# Properties predicted by machine learning for possibly hypothetical materials (not first-principles results)

Calculations on gallium arsenide (100) covered by calcium peroxide (001) with ML-r2SCAN+rVV10 with HSE06 band edges yield a valence offset (film less substrate) of -1.92 eV.
Calculations on calcium pyroniobate (110) covered by indium fluoride (10-14) with ML-r2SCAN+rVV10 with HSE06 band edges yield a valence offset (film less substrate) of -4.04 eV.
With ML-r2SCAN+rVV10 with HSE06 band edges, we obtain for Pbcn MgNb2O6(100) on Pnma CaZrO3(001) a valence offset (film less substrate) of -0.66 eV.
With ML-r2SCAN+rVV10 with HSE06 band edges, we obtain for Ba$_{3}$In$_{2}$O$_{6}$(001) covered by sodium oxide (110) a valence offset (film less substrate) of 0.02 eV.
Calculations on I4mm BaSrTi2O6(100) [perovskite (110)] on Amm2 BaTiO3(010), fit 3 with ML-r2SCAN+rVV10 with HSE06 band edges yield a valence offset (film less substrate) of 0.18 eV.
Calculations on SrZn$_{2}$P$_{2}$(0001) covered by LaCuO$_{2}$(01-12) with ML-r2SCAN+rVV10 with HSE06 band edges yield a valence offset (film less substrate) of -1.83 eV.
With ML-r2SCAN+rVV10 with HSE06 band edges, we obtain for Pnna SnWO4(010) on Pnma MoO3(100) a valence offset (film less substrate) of 2.44 eV.
Calculations on Si$_{3}$Ge(112) [diamond structure (110)] covered by argon(110), coincidence cell 2 with ML-r2SCAN+rVV10 with HSE06 band edges yield a valence offset (film less substrate) of -5.85 eV.